Calculated results with some random noise added

approximate hybrid DFT (HSE06) gives C on the O site neighboring Si on the In site in cubic indium(III) oxide (remark: C_O–Si_In(+5) has rearranged away from the named sites; C_O–Si_In(+5) may not be converged; the host may rearrange around C_O(+4)) a complex binding energy for (C_{O}-Si_{In})[5+] formed from C_{O}[4+] + Si_{In}[1+] (positive = bound) of -0.1 eV. approximate hybrid DFT (HSE06) gives S on the O site neighboring Cu at an interstitial site in baddeleyite-type hafnia (remark: a level of S_O–Cu_i may be missing) a trap level Et − Ev (1+/1-) of 5.13 eV. approximate hybrid DFT (HSE06) predicts that an oxygen–zirconium divacancy in HZO (Pc, no. 7) (ordered arrangement of the alloy atoms) (remark: the host may rearrange around v_O–v_Zr(+2); a lower state of v_O–v_Zr(+2) may be missing; v_Zr(0) can rearrange into a lower defect; the host may rearrange around v_Zr(0); v_Zr can rearrange into a lower defect) has a complex binding energy for (v_{O}-v_{Zr})[2+] formed from v_{O}[2+] + v_{Zr}[0] (positive = bound) of 1.31 eV. approximate hybrid DFT (HSE06) predicts that Mg on the In site neighboring a P vacancy defect in indium(III) phosphide has a complex binding energy for (Mg_{In}-v_{P})[0] formed from Mg_{In}[1-] + v_{P}[1+] (positive = bound) of 0.69 eV. approximate hybrid DFT (HSE06) predicts that Zn on the Ga site neighboring a Ga vacancy defect in β-gallium(III) oxide (C2/m, no. 12) (remark: Zn_Ga–v_Ga(-3) may not be converged; Zn_Ga–v_Ga can rearrange into a lower defect; the host may rearrange around v_Ga(-2); v_Ga can rearrange into a lower defect) has a complex binding energy for (Zn_{Ga}-v_{Ga})[3-] formed from Zn_{Ga}[1-] + v_{Ga}[2-] (positive = bound) of -0.24 eV. approximate hybrid DFT (HSE06) predicts that Si on C's site next to a vacancy of C in 4H-SiC (P63mc) (remark: Si_C–v_C can rearrange into a lower defect) has a complex binding energy for (Si_{C}-v_{C})[0] formed from Si_{C}[0] + v_{C}[0] (positive = bound) of 1.23 eV. approximate hybrid DFT (HSE06) gives Au on Si's site next to Sn on Si's site in diamond cubic Si (Fd-3m) a trap level Et − Ev (1+/0) of 0.54 eV. approximate hybrid DFT (HSE06) gives N on the O site neighboring Nb on the Zr site in baddeleyite (zirconium dioxide) a trap depth Ec − Et (3+/0) of 3.91 eV. approximate hybrid DFT (HSE06) gives Cl migration by the vacancy mechanism in Al2O3 (C2/m) (θ-phase, on O's site, paired with a vacancy of O, charge +3) an Em along [0 1 0] of 1.93 eV. approximate hybrid DFT (HSE06) gives Al on Zn's site next to Cl on S's site in zinc-blende ZnS (F-43m) (remark: the host may rearrange around Al_Zn–Cl_S(0)) a complex binding energy for neutral defects (positive = bound) of 0.85 eV. approximate hybrid DFT (HSE06) gives a vacancy of O next to a vacancy of O in cubic Sc2O3 (Ia-3) a complex binding energy for Fermi level at the host's own trapped hole's level (positive = bound) of -0.87 eV. approximate hybrid DFT (HSE06) gives Ga on the Sn site neighboring H at an interstitial site in rutile stannic oxide (P4_2/mnm, no. 136) a complex binding energy for (Ga_{Sn}-H_{i})[1+] formed from Ga_{Sn}[0] + H_{i}[1+] (positive = bound) of 0.07 eV.